ML-r2SCAN meta-GGA predicts that ordered K0.75Na0.25BaSr3As3O12 (101) (C2/c) (from the bulk band edges) has an ionization energy of 6.0 eV.

ML-r2SCAN meta-GGA predicts that LiSi2BO6 (10-1) (P2_1) (from the bulk band edges) has an ionization energy of 8.3 eV.